Estimated by a model fitted to DFT

B_i migration in rutile GeO2 (P4_2/mnm) (+3 charge state) was studied in ML-predicted DFT (r2SCAN), where its migration barrier equals 1.04 eV.
S migration by the interstitial mechanism in Y2O3 (Ia-3) (bixbyite, charge +2) was studied in ML-predicted DFT (r2SCAN), where its migration barrier equals 1.65 eV.
Ge_i migration in garnet Al5Y3O12 (Ia-3d) (+4 charge state) was studied in ML-estimated hybrid DFT (HSE06), where its migration barrier equals 1.5 eV.
H_i migration in rutile TiO2 (P4_2/mnm) (-1 charge state) was studied in estimated DFT (r2SCAN), where its migration barrier equals 0.7 eV.
Within ML-DFT (r2SCAN), W_i migration in 4H-SiC (P6_3mc) (+2 charge state) is found to have a migration barrier of 2.33 eV.
Within ML-estimated hybrid DFT (HSE06), I_i migration in rutile SnO2 (P4_2/mnm) (-1 charge state) is found to have a migration barrier of 0.56 eV.
Within ML-DFT (r2SCAN), Cr_i migration in diamond-cubic C (Fd-3m) (+1 charge state) is found to have a migration barrier of 2.05 eV.
Within ML-estimated DFT (r2SCAN), La_i migration in rhombohedral YOF (R-3m) (+3 charge state) is found to have a migration barrier of 2.45 eV.
Te_i migration in zircon-type HfSiO4 (I4_1/amd) (-2 charge state) was studied in ML-estimated hybrid DFT (HSE06), where its migration barrier equals 0.69 eV.
Na_i migration in MgO (+1 charge state) was studied in estimated hybrid DFT (HSE06), where its migration barrier equals 1.16 eV.
Diffusion of the Cr_Ge-V_Ge complex in Ge (-2 charge state) was studied in ML-hybrid DFT (HSE06), where its migration barrier equals 1.25 eV.
Br migration by the vacancy mechanism in In2O3 (Ia-3) (bixbyite, on O's site, paired with a vacancy of O, charge +1) was studied in ML-DFT (r2SCAN), where its migration barrier equals 2.67 eV.
Within ML-predicted hybrid DFT (HSE06), Co_i migration in rhombohedral TaLiO3 (R3c) (+2 charge state) is found to have a migration barrier of 1.9 eV.
Br migration by the interstitial mechanism in Sc2O3 (Ia-3) (bixbyite, charge +1) was studied in estimated hybrid DFT (HSE06), where its migration barrier equals 1.62 eV.
Hf migration by the interstitial mechanism in Al2O3 (R-3c) (corundum, charge 0) was studied in surrogate DFT (r2SCAN), where its migration barrier equals 2.18 eV.
Within estimated DFT (r2SCAN), diffusion of the Sc_Zn-V_Zn complex in zinc-blende ZnS (F-43m) (-1 charge state) is found to have a migration barrier of 1.55 eV.